Estimated by a model fitted to DFT

According to ML-r²SCAN+rVV10, orthorhombic Rb2ZnCl4(010) on top of orthorhombic PbBr2(101) has a work of separation of 0.36 J/m².
According to ML-r²SCAN+rVV10, hexagonal WC(11-20) on top of monoclinic AlGa3N4(010) [wurtzite (11-20)] (remark: this method failed a lab check: work of separation) has a work of separation of 2.91 J/m².
At the ML-r²SCAN+rVV10 level, Immm V3B4(001) on P-3m1 Ba3MgNb2O9(10-12) (remark: this method failed a lab check: work of separation) shows a work of separation of 1.72 J/m².
According to ML-r²SCAN+rVV10, the rock salt-structured TaN(110)/CoAl(110) interface (remark: this method has passed no lab check, and failed one on pairs that react) has a work of separation of 3.65 J/m².
According to ML-r²SCAN+rVV10, Im-3m Nb(110) on P-1 CaGe2O5(010) (remark: this method failed a lab check: work of separation) has a work of separation of 2.5 J/m².
At the ML-r²SCAN+rVV10 level, orthorhombic ZrGe2(021) on top of cubic BaF2(111) (remark: this method failed a lab check: work of separation) shows a work of separation of 0.46 J/m².
According to ML-r²SCAN+rVV10, Cmcm Nb2B3(010) on R-3 CrGeTe3(0001) (remark: this method failed a lab check: work of separation) has a work of separation of 2.01 J/m².
At the ML-r²SCAN+rVV10 level, the W2C(101)/Pb(001) interface (remark: this method has passed no lab check, and failed one on pairs that react) shows a work of separation of 1.96 J/m².
At the ML-r²SCAN+rVV10 level, Zr(0001) on Cu2O(111) (cuprite structure) (remark: this method failed a lab check: a work of adhesion's change between two substrates) shows a work of separation of 4.49 J/m².
At the ML-r²SCAN+rVV10 level, FeB-type TiB(101) on top of hexagonal VP(10-10) shows a work of separation of 3.51 J/m².
At the ML-r²SCAN+rVV10 level, orthorhombic InSbS3(001) on top of orthorhombic K2Se3(110) shows a work of separation of 0.35 J/m².
At the ML-r²SCAN+rVV10 level, cubic PtSn2(110) on top of cubic RbAu(110) (remark: this method failed a lab check: work of separation) shows a work of separation of 0.9 J/m².
At the ML-r²SCAN+rVV10 level, Fm-3m NdTe(100) on P42/mnm MoO2(001) shows a work of separation of 1.74 J/m².
According to ML-r²SCAN+rVV10, P63/mmc Zr(0001) on P4/mmm CuAu(001) has a work of separation of 3.97 J/m².
At the ML-r²SCAN+rVV10 level, cubic ZrB12(111) on top of cubic Xe(111) (remark: this method failed a lab check: work of separation) shows a work of separation of 0.28 J/m².
According to ML-r²SCAN+rVV10, P63/mmc Lu(0001) on P4/mmm FePd(001) has a work of separation of 4.07 J/m².